Estimates for ideal, clean interfaces

| Crystal | Theory | Remark | Interfacial work of separation [J m-2] |
|---|---|---|---|
| cubic SrS(100) with a tetragonal TaP(001) overlayer | surrogate r²SCAN+rVV10 | this method failed a lab check: work of separation | 1.35 |
| trigonal Pr₂O₃(011̄1) with a tetragonal TaTe₄(110) overlayer | surrogate r²SCAN+rVV10 | this method failed a lab check: work of separation | 0.68 |
| tetragonal Dy₂O₂Te(101) with a trigonal PtSe₂(0001) overlayer | surrogate r²SCAN+rVV10 | this method failed a lab check: work of separation | 0.59 |
| film of Au(001) on aluminium diboride-type YB₂(101̄1) | surrogate r²SCAN+rVV10 | this method has passed no lab check, and failed one on pairs that react | 2.85 |
| rock-salt NdSb(100) with a cubic MgPd(111) overlayer | surrogate r²SCAN+rVV10 | - | 1.73 |
| TiSi₂(010) [Fddd] with a cubic HfN(100) overlayer | surrogate r²SCAN+rVV10 | - | 2.01 |
| cubic SrTe(100) with a trigonal ZrTe₂(0001) overlayer | surrogate r²SCAN+rVV10 | this method failed a lab check: work of separation | 0.34 |
| CuPd(110) on Al2O3(100) (β-gallia structure) | surrogate r²SCAN+rVV10 | this method failed a lab check: a work of adhesion's change between two substrates | 0.78 |
| I-42d CuPN2(110) on Pna21 MgGeN2(100) | surrogate r²SCAN+rVV10 | - | 2.07 |
| tetragonal AgTcO₄(001) with a tetragonal Ba₄As₂O(001) overlayer | surrogate r²SCAN+rVV10 | - | 0.84 |
| foordite SnNb₂O₆(100) with a rhombohedral GaF₃(0001) overlayer | surrogate r²SCAN+rVV10 | - | 0.48 |
| L10 MnPt(101) with a hexagonal Mg(0001) overlayer | surrogate r²SCAN+rVV10 | - | 2.51 |
| film of Y(0001) on MnP-type PtSi(210) | surrogate r²SCAN+rVV10 | this method has passed no lab check, and failed one on pairs that react | 3.44 |
| orthorhombic BaZnF₄(010) with a cubic PdCu₃(110) overlayer | surrogate r²SCAN+rVV10 | this method failed a lab check: work of separation | 0.54 |
| Fm-3m K2Se(111) on Pnnm InS(010) | surrogate r²SCAN+rVV10 | - | 0.3 |
| Pnma Sb2S3(100) on Fm-3m LiBr(100) | surrogate r²SCAN+rVV10 | - | 0.23 |